RhPdSn (No. 62) / ML-r2SCAN / B$_0$: 170 GPa
AgSe$_2$Br in bilayer form / ML-r²SCAN+rVV10 (remark: this method failed a lab check) / reversible work of separation per unit interface area: 0.287 J/m²
Mn$_2$InGeS$_5$ (No. 41), (010) face, from the bulk band edges / ML-r2SCAN / ionization potential: 5.60 eV
glassy (Ta$_2$O$_5$)$_{0.41}$(La$_2$O$_3$)$_{0.4}$(Al$_2$O$_3$)$_{0.19}$ / ML-r²SCAN+rVV10 (remark: a learned potential made the glass) / elastic modulus: 91 GPa
Co$_3$H$_2$F$_7$ (No. 139) / ML-r2SCAN / modulus of rigidity (G): 32.9 GPa
glassy Si$_{21}$As$_{44}$Se$_{35}$ / ML-HSE06 (remark: a learned potential made the glass) / estimated band gap excluding tail states: 2.18 eV
CsYGaThS$_2$ (No. 156) / ML-r2SCAN / formation enthalpy: -1.51 eV/atom
tetragonal BaMoO$_4$ (001) on TiO$_2$ (100) (P4$_2$/mnm) / ML-r²SCAN+rVV10 (remark: this method failed a lab check) / work of separation (WoS): 0.68 J/m²
Ba2ZnO2F2 (P-4m2) / ML-r2SCAN / electron effective mass: 0.47 mₑ
SrMg2S3 (P-3m1), N on S's site, in the growth that favours it most / ML-r²SCAN with HSE06 band edges (remark: further charges may be stable) / formation energy with the Fermi level at midgap: 1.75 eV
CaMg8Tc(CAs2)10 (P-3m1) / ML-r2SCAN / formation enthalpy: -0.16 eV/atom
pyrochlore europium stannate / ML-r²SCAN, quasi-harmonic to first order / r2SCAN-calculated average linear thermal expansivity at T = 300 K: 7.1 ×10⁻⁶ K⁻¹
BaYB$_{12}$ (No. 123) / ML-r2SCAN / modulus of rigidity (G): 120 GPa
cadmium metaborate (No. 60) / ML-r2SCAN / hole effective mass: 2.38 mₑ
BaY$_2$Te$_4$ (No. 115) / ML-r²SCAN+rVV10 / modulus of rigidity (G): 22.3 GPa
Li3Sc3HfS8 (R-3m) / ML-r2SCAN / modulus of rigidity (G): 34.3 GPa